Estimated by a model fitted to DFT

When Sc on Si's site next to Y on C's site in 4H-SiC (space group P63mc) is calculated with estimated HSE06 (remark: shallow levels aren't counted), the ε(+1/0) above the valence band maximum is 1.19 eV.